Estimates for ideal, clean interfaces

| formula | functional | remark | ideal work of separation [J m⁻²] |
|---|---|---|---|
| HfMo<sub>2</sub>(111) [Fd-3m]/InSb(111)B [F-43m] | ML-r2SCAN+rVV10 | this method failed a lab check: work of separation | 3.3 |
| loellingite FeAs2(001)/cubic Rb2PtCl6(111) junction | ML-r2SCAN+rVV10 | - | 0.7 |
| Fm-3m LaSb(100) on Pnma Mg2SiO4(100) | ML-r2SCAN+rVV10 | this method failed a lab check: work of separation | 1 |
| SiC(111)A [F-43m]/SrMg<sub>2</sub>N<sub>2</sub>(0001) [P-3m1] | ML-r2SCAN+rVV10 | - | 2.8 |
| SrPd<sub>2</sub>(110) [Fd-3m]/CaTiO<sub>3</sub>(001) [Pnma] | ML-r2SCAN+rVV10 | this method failed a lab check: work of separation | 1.3 |
| WSi<sub>2</sub>(110) [I4/mmm]/PrCd(111) [Pm-3m] | ML-r2SCAN+rVV10 | - | 2.6 |
| CoAl(110)/SrO-terminated cubic perovskite-structured SrTiO<sub>3</sub>(001) | ML-r2SCAN+rVV10 | this method failed a lab check: a work of adhesion's change between two substrates | 0.8 |
| Au(100) [Fm-3m]/InP(110) [F-43m] | ML-r2SCAN+rVV10 | this method failed a lab check: work of separation | 1.5 |
| SrHg(100) [Pm-3m]/NbIr<sub>3</sub>(100) [Pm-3m] | ML-r2SCAN+rVV10 | - | 3.1 |
| Pnma PtSi(100) on I-42d MgSiAs2(100) | ML-r2SCAN+rVV10 | this method failed a lab check: work of separation | 2.1 |
| ZrMo<sub>2</sub>(111) [Fd-3m]/CaI<sub>2</sub>(0001) [P-3m1] | ML-r2SCAN+rVV10 | this method failed a lab check: work of separation | 0.5 |
| Hf(10-10) [P6<sub>3</sub>/mmc]/TbHg(100) [Pm-3m] | ML-r2SCAN+rVV10 | - | 2.9 |
| Cmcm ZrSi2(010) on Ibam SiSe2(010) | ML-r2SCAN+rVV10 | this method failed a lab check: work of separation | 1.3 |
| V<sub>3</sub>Sb(110) [Pm-3n]/Ga(111) [Cmce] | ML-r2SCAN+rVV10 | - | 4.7 |
| Ta(100) [Im-3m]/FeNi<sub>3</sub>(100) [Pm-3m] | ML-r2SCAN+rVV10 | - | 4.7 |
| NbN(100) [Fm-3m]/Er<sub>2</sub>O<sub>2</sub>Se(0001) [P-3m1] | ML-r2SCAN+rVV10 | this method failed a lab check: work of separation | 2 |
| Ir(111)/rock salt-structured NaF(001) | ML-r2SCAN+rVV10 | this method failed a lab check: a work of adhesion's change between two substrates | 0.5 |
| BAs(110) [F-43m]/PbSe(100) [Fm-3m] | ML-r2SCAN+rVV10 | - | 0.4 |
| W<sub>2</sub>C(101) [Pbcn]/MoGe<sub>2</sub>(001) [Pnma] | ML-r2SCAN+rVV10 | - | 4.6 |
| Zr(0001)/scheelite-structured CaMoO<sub>4</sub>(112) | ML-r2SCAN+rVV10 | this method failed a lab check: a work of adhesion's change between two substrates | 2.7 |
| Fd-3m MgCu2(110) on I-42d ZnCN2(110) | ML-r2SCAN+rVV10 | this method failed a lab check: work of separation | 1.1 |
| Pm-3m PrB6(111) on Pnnm NiSb2(010) | ML-r2SCAN+rVV10 | - | 0.9 |
| Zr<sub>5</sub>Te<sub>4</sub>(110) [I4/m]/LaCu<sub>2</sub>(10-10) [P6/mmm] | ML-r2SCAN+rVV10 | - | 1.5 |
| DyH<sub>2</sub>(111) [Fm-3m]/BaMg<sub>2</sub>Bi<sub>2</sub>(10-11) [P-3m1] | ML-r2SCAN+rVV10 | this method failed a lab check: work of separation | 0.8 |
| TaSi<sub>2</sub>(10-10) [P6<sub>4</sub>22]/CdTe(110) [F-43m] | ML-r2SCAN+rVV10 | this method failed a lab check: work of separation | 1.4 |
| ErSb(100) [Fm-3m]/Na<sub>3</sub>AgO<sub>2</sub>(110) [Ibam] | ML-r2SCAN+rVV10 | this method failed a lab check: work of separation | 1 |
| La<sub>10</sub>Si<sub>8</sub>O<sub>3</sub>(10-10) [P6/mmm]/SrPd<sub>5</sub>(0001) [P6/mmm] | ML-r2SCAN+rVV10 | - | 3.7 |
| SrSi<sub>6</sub>N<sub>8</sub>(100) [Imm2]/SiC<sub>2</sub>N<sub>4</sub>(100) [Pn-3m] | ML-r2SCAN+rVV10 | - | 1.8 |
| Pd<sub>7</sub>Se<sub>2</sub>(10-1) [P2<sub>1</sub>/c]/Ba<sub>2</sub>HfS<sub>4</sub>(001) [I4/mmm] | ML-r2SCAN+rVV10 | this method failed a lab check: work of separation | 1.1 |
| YOF(0001) [R-3m]/InI(010) [Cmcm] | ML-r2SCAN+rVV10 | - | 0.3 |
| In(101) on PdCoO2(01−11) (delafossite structure) | ML-r2SCAN+rVV10 | this method has passed no lab check, and failed one on pairs that react | 2 |
| Al(111)/rhenium trioxide-structured ReO<sub>3</sub>(110) | ML-r2SCAN+rVV10 | this method has passed no lab check, and failed one on pairs that react | 2.1 |